# Properties predicted by machine learning for materials that may not exist (not simulated directly)

crystal & functional & remark & result \\
\hline
melt-quenched amorphous AsSbSe (atomic ratio As:Sb:Se = 61:8:31) & ML-r²SCAN+D3 & a learned potential made the glass & estimated gap without tail states 1.38 eV \\
Si$_{3}$Sb$_{6}$S$_{91}$ glass & ML-HSE06 & a learned potential made the glass & estimated gap without tail states 2.91 eV \\
melt-quenched amorphous GeSbTeSe (atomic ratio Ge:Sb:Te:Se = 4:21:28:47) & ML-r²SCAN+D3 & a learned potential made the glass & estimated gap without tail states 1.07 eV \\
melt-quenched amorphous Ge–Sr–Y–O–N (23.3 at.% Ge, 14.8 at.% Sr, 4.2 at.% Y, 37.5 at.% O and 20.2 at.% N) & ML-HSE06 & a learned potential made the glass & estimated E$_{g}$ including tail states 3.53 eV \\
melt-quenched amorphous Al–Si–Ti–O–N (20.4 at.% Al, 14.9 at.% Si, 3.9 at.% Ti, 45.5 at.% O and 15.2 at.% N) & ML-r2SCAN & a learned potential made the glass & estimated E$_{g}$ including tail states 2.29 eV \\
amorphous As62Y38 oxide & ML-r2SCAN & a learned potential made the glass & estimated E$_{g}$ including tail states 3.68 eV \\
melt-quenched amorphous Si$_{21.8}$Y$_{7.6}$Ti$_{5.2}$O$_{65.4}$ & ML-HSE06 & a learned potential made the glass & estimated E$_{g}$ including tail states 4.73 eV \\
amorphous Ge94Ti6 oxide & ML-r2SCAN & a learned potential made the glass & estimated E$_{g}$ including tail states 3.80 eV \\
melt-quenched amorphous Al$_{21.6}$Si$_{10.6}$La$_{5.7}$O$_{62.1}$ & ML-HSE06 & a learned potential made the glass & estimated E$_{g}$ including tail states 5.52 eV \\
amorphous Si77Al13Sc10 oxynitride with 8% N & ML-HSE06 & a learned potential made the glass & estimated E$_{g}$ including tail states 5.01 eV \\
melt-quenched amorphous Si$_{25.8}$Sc$_{5.9}$La$_{3.1}$O$_{65.2}$ & ML-r2SCAN & a learned potential made the glass & estimated E$_{g}$ including tail states 4.42 eV \\
melt-quenched amorphous Si$_{23}$Ti$_{10.3}$O$_{66.7}$ & ML-HSE06 & a learned potential made the glass & estimated E$_{g}$ including tail states 4.82 eV \\
melt-quenched amorphous Al$_{22.2}$Si$_{12.6}$Ti$_{2.2}$O$_{63}$ & ML-HSE06 & a learned potential made the glass & estimated E$_{g}$ including tail states 4.61 eV \\
melt-quenched amorphous GaAsTe (atomic ratio Ga:As:Te = 18:25:57) & ML-HSE06 & a learned potential made the glass & estimated gap without tail states 1.41 eV \\
amorphous Sb62Ta25Al13 oxynitride with 30% N & ML-HSE06 & a learned potential made the glass & estimated E$_{g}$ including tail states 2.90 eV \\
melt-quenched amorphous Si$_{23.5}$Al$_{5.7}$Ta$_{4.4}$O$_{66.4}$ & ML-HSE06 & a learned potential made the glass & estimated E$_{g}$ including tail states 5.13 eV \\